Surrogate-model predictions

beta-Ga2O3, La on Ga's site next to Zr on Ga's site by ML-HSE06 -> association energy for La_Ga(0) + Zr_Ga(+1) → La_Ga–Zr_Ga(+1) 0.1 eV
4H-SiC in P63mc, substitutional Mg on the Si site adjacent to B at a site normally held by C by ML-HSE06 -> charge-conserving binding energy for B_C(+1) + Mg_Si(+1) → B_C–Mg_Si(+2) 1.53 eV